Surrogate-model predictions

With ML-HSE06, we obtain for an oxygen vacancy paired with an extra, interstitial silicon atom in α-quartz SiO2 (remark: shallow levels aren't counted) an energy of the +1/0 transition below the conduction band bottom of 2.64 eV.
With surrogate HSE06, we obtain for the 1NN complex of C on the N sublattice with Cu occupying one Ga site in wurtzite GaN (space group P63mc) (remark: shallow levels aren't counted) a ε(+3/+2) above the valence band maximum of 0.85 eV.
Calculations on the first-neighbour pair formed by interstitial H and the Cr interstitial in β-Si3N4 with ML-predicted HSE06 (remark: shallow levels aren't counted) yield a ε(0/-1) above the valence band maximum of 4.4 eV.
Calculations on mobile interstitial Fe [+1] in GeO2 (space group P42/mnm) (rutile) with surrogate HSE06 yield a migration energy of 0.37 eV.
Calculations on Li on the Ga sublattice immediately neighbouring an empty Ga lattice site in zinc-blende GaSb (space group F-43m) with ML-HSE06 yield a binding energy (positive if they attract) (Li_Ga(-2) + v_Ga(-2) → Li_Ga–v_Ga(-4)) of -0.55 eV.
Calculations on substitutional Cu on the C sublattice diffusing with a C vacancy in rock-salt TiC with estimated r2SCAN yield a long-range migration barrier of 4.09 eV.
With ML-HSE06, we obtain for interstitial hydrogen paired with an extra, interstitial nickel atom in zinc-blende InP (space group F-43m) (remark: shallow levels aren't counted) a transition level above valence band (+1/-1) of 1.23 eV.
With estimated HSE06, we obtain for a complex of a B atom occupying a Ga site and Ca at a Ga site in β-Ga2O3 (remark: shallow levels aren't counted) a thermodynamic charge transition level (+1/0) from the valence band of 0.66 eV.
Calculations on interstitially diffusing Cd with charge 0 in C (space group Fd-3m) (diamond-cubic) with ML-r2SCAN yield a migration energy of 4.42 eV.
Calculations on the Y interstitial, q = +3 in Sc2O3 (bixbyite) with ML-estimated r2SCAN yield a migration barrier of 2.09 eV.
Calculations on Sc on Si's site next to interstitial N in 4H-SiC with estimated HSE06 yield a binding energy of the -2 complex of 0.16 eV.
With estimated HSE06, we obtain for Fe substituting for Al as a nearest neighbour of substitutional Ca on the Al site in w-AlN a binding energy (positive if they attract) (Ca_Al(0) + Fe_Al(0) → Ca_Al–Fe_Al(0)) of 0.44 eV.
Calculations on a complex of the Te-on-Si substitution and a single Na interstitial at nearest-neighbour separation in diamond cubic Si (space group Fd-3m) with ML-HSE06 yield a binding energy (positive if they attract) (Fermi level at the valence band's top) of -0.74 eV.
With surrogate HSE06, we obtain for a F_O substitution next to a La_Be substitution in wurtzite BeO a binding energy evaluated at the conduction band's bottom of 3.18 eV.
With ML-estimated HSE06, we obtain for a complex of C at an O site and Fe replacing a Hf atom in monoclinic HfO2 (remark: shallow levels aren't counted) a +2/+1 level relative to the VBM of 3.1 eV.
Calculations on the Na_Ga-Ti_Ga pair in zinc-blende GaP with ML-predicted HSE06 yield a binding energy for E_F pinned at mid-gap of 0.79 eV.
With surrogate r2SCAN, we obtain for mobile interstitial As in the +1 charge state in bulk 2H-WS2 a migration barrier of 0.92 eV.
Calculations on a complex of substitutional Na on the Zr sublattice and a V_Si vacancy in ZrSiO4 (space group I41/amd) with estimated HSE06 (remark: shallow levels aren't counted) yield a (-1/-3) level measured from the valence band maximum of 2.04 eV.
With ML-HSE06, we obtain for Br on Si's site next to C on Si's site in zinc-blende SiGe (an ordered alloy) a binding energy at E_F = mid-gap of 0.3 eV.
Calculations on a nearest-neighbor pair of a fluorine interstitial and selenium in place of one oxygen atom in rutile TiO2 (space group P42/mnm) with ML-HSE06 (remark: shallow levels aren't counted) yield a E(+3/+1) − E_VBM of 0.89 eV.
With ML-predicted HSE06, we obtain for interstitial Fe directly beside one Li atom in an interstitial position in α-Al2O3 a binding energy (positive if they attract) (Fe_i(0) + Li_i(+1) → Fe_i–Li_i(+1)) of 0.35 eV.
With ML-predicted HSE06, we obtain for interstitial fluorine beside substitutional scandium on the gallium sublattice in zinc-blende GaAs a binding energy with the Fermi level at the conduction band's bottom of 0.39 eV.
With surrogate HSE06, we obtain for the V_Se-K_i pair in cubic ZnSe (remark: shallow levels aren't counted) a +1/-1 charge-state transition energy above the VBM of 1.97 eV.
With estimated HSE06, we obtain for In on Zn's site next to interstitial H in ZnTe (space group F-43m) a binding energy (positive if they attract) (between neutral defects) of 2.81 eV.